compound; space group; functional; result
Al2Pd3Zr; P4/mmm; ML-DFT (r2SCAN); ε2^inter(1.25 eV) 17.7
BaPtS4Sr; I4mm; ML-DFT (r2SCAN); C12 36 GPa
PdAgMg3; P21/m; ML-DFT (r2SCAN); ħω_p,min 6.13 eV
GdHO12V4; P-1; ML-DFT (r2SCAN); estimated bandgap volume deformation potential αV -0.13 eV
PdTi2V; P4/mmm; ML-DFT (r2SCAN); optical reflectivity R at 650 nm 58.8 %
Ga3MgRh4; R-3m; ML-DFT (r2SCAN); Poisson ratio (ν) 0.286
BaNPd; P42/mmc; ML-DFT (r2SCAN); CIE 1976 lightness 58.2
BaCaO8Se2; R-3; ML-DFT (r2SCAN); hole effective mass along [001] 6.7 m_e
B5La3O15Sr3; P63mc; ML-DFT (r2SCAN); frequency of the highest longitudinal optical (LO) mode at the Γ point 1377 cm-1
InNi5Zn4; P4/mmm; ML-DFT (r2SCAN); ε2^inter(1 eV) 22.9
Pt5Sb; P-1; ML-DFT (r2SCAN); ε2^inter(1 eV) 52.5
LaScAl2Ga2; Pmma; ML-DFT (r2SCAN); V/N 20.9 Å^3/atom
In3MgY5; P63/mcm; ML-DFT (r2SCAN); ε2^inter(1.5 eV) 22.8
InO6SnTa; C2; ML-r2SCAN+SOC; band gap Eg including spin-orbit coupling (r2SCAN) 3.23 eV
ordered Zr0.5Ti0.5Ru2; P21/c; ML-DFT (r2SCAN); mean imaginary dielectric constant ε₂ due to interband transitions at wavelengths of 800 to 2500 nm 58.1
Al2CaO7Sb2; R32; ML-DFT (r2SCAN); phonon free energy at 298 K 43 meV atom⁻¹